Surrogate-model predictions for real and hypothetical materials (not first-principles results).

amorphous silicon magnesium oxide (Si0.63Mg0.37O1.63)
functional: ML-HSE06
remark: a learned potential made the glass
predicted band gap (tail states included): 5.49 eV

Ni3Pd2V(111) slab [Cmmm, no. 65]
functional: ML-r2SCAN
electron work function: 4.58 eV

AlGaN (Al fraction 0.125)–InAlN (In fraction 0.375) heterointerface, strained to AlN (0001)
functional: ML-HSE06 + SOC
remark: this method failed a lab check
barrier height for holes going from Al0.125Ga0.875N to In0.375Al0.625N: -0.22 eV

LaPd6Ta4 [P-6m2, no. 187]
functional: ML-r2SCAN
modulus of elasticity in shear: 51 GPa

Sr0.5Pb0.5SnO3/Ca0.5Pb0.5SnO3 on KNb0.5Sb0.5O3(001)
functional: an ML model of a dielectric-dependent hybrid + SOC
remark: this method failed a lab check
barrier height for electrons going from Sr0.5Pb0.5SnO3 to Ca0.5Pb0.5SnO3: 0.21 eV

C6H4CsPO3 [P2_1/c, no. 14], P-site vacancy
functional: ML-HSE06
remark: further charges may be stable
(0/−1) thermodynamic transition level above the valence band edge: 2.78 eV

film of CoGa3 on CdTe(001)
functional: ML-r2SCAN
interface energy per unit area: 0.74 J/m^2

ScOs2BC2 [P63/mmc]
functional: ML-r2SCAN
unscreened plasma frequency: 4.43 eV